Surrogate-model predictions

Calculations on K incorporated on the Sn sublattice next to Te incorporated on the O sublattice (K_Sn–Te_O) in α-SnO with surrogate DFT-HSE06 yield a pair binding energy (> 0 is attractive) for (K_Sn-Te_O)^{-1} from K_Sn^{-1} + Te_O^{0} of 0.18 eV.
With ML-estimated DFT-HSE06, we obtain for Fe incorporated on the Ga sublattice next to Mn incorporated on the Ga sublattice (Fe_Ga–Mn_Ga) in beta-Ga2O3 [C2/m, #12] a pair binding energy (> 0 is attractive) for (Fe_Ga-Mn_Ga)^{-1} from Fe_Ga^{0} + Mn_Ga^{-1} of 0.1 eV.
Calculations on Cl incorporated on the N sublattice next to P incorporated on the Si sublattice (Cl_N–P_Si) in sinoite (Si2N2O) with ML-estimated DFT-HSE06 yield a pair binding energy (> 0 is attractive) for (Cl_N-P_Si)^{-1} from Cl_N^{0} + P_Si^{-1} of 2.24 eV.
Calculations on interstitial Li next to interstitial vanadium (V, which isn't a vacancy) in zinc-blende InP [F-43m] with surrogate DFT-HSE06 yield a pair binding energy (> 0 is attractive) for E_F = E_v + E_g/2 of -0.11 eV.
Calculations on a Cu interstitial defect next to a Cu interstitial defect (Cu_i–Cu_i) in m-ZrO2 with ML-predicted DFT-HSE06 yield a pair binding energy (> 0 is attractive) for (Cu_i-Cu_i)^{-2} from Cu_i^{-1} + Cu_i^{-1} of 0.45 eV.
Calculations on Br incorporated on the O sublattice next to P incorporated on the Hf sublattice (Br_O–P_Hf) in orthorhombic hafnium oxide (HfO2) [Pca21, #29] with estimated DFT-HSE06 yield a pair binding energy (> 0 is attractive) for (Br_O-P_Hf)^{+4} from Br_O^{+3} + P_Hf^{+1} of 0.78 eV.
With ML-predicted DFT-HSE06, we obtain for interstitial Fe next to interstitial vanadium (V, which isn't a vacancy) in diamond cubic Si [Fd-3m] a pair binding energy (> 0 is attractive) for neutral defects of 0.74 eV.
Calculations on Ga incorporated on the B sublattice next to Y incorporated on the B sublattice (Ga_B–Y_B) in hexagonal BN with estimated DFT-HSE06 yield a pair binding energy (> 0 is attractive) for (Ga_B-Y_B)^{0} from Ga_B^{0} + Y_B^{0} of 0.12 eV.
With ML-estimated DFT-HSE06, we obtain for Re incorporated on the Zn sublattice next to an O interstitial (Re_Zn–O_i) in zincite (ZnO) a pair binding energy (> 0 is attractive) for (Re_Zn-O_i)^{+3} from Re_Zn^{+3} + O_i^{0} of 0.23 eV.
Calculations on P incorporated on the O sublattice next to Ta incorporated on the Hf sublattice (P_O–Ta_Hf) in monoclinic ordered Hf0.5Zr0.5O2 [Pc, #7] (compositionally ordered alloy) with ML-predicted DFT-HSE06 yield a pair binding energy (> 0 is attractive) for (P_O-Ta_Hf)^{-1} from P_O^{-1} + Ta_Hf^{0} of 0.5 eV.
Calculations on Ba on Si's site next to N on C's site in 4H-SiC [P63mc] with estimated DFT-HSE06 yield a pair binding energy (> 0 is attractive) for E_F = E_v + E_g/2 of 2.15 eV.
Calculations on a vacancy of O next to interstitial K in InGaZnO4 [P2/m] (an ordered alloy) with estimated DFT-HSE06 yield a pair binding energy (> 0 is attractive) for (Vac_O-K_i)^{+3} from Vac_O^{+2} + K_i^{+1} of -0.47 eV.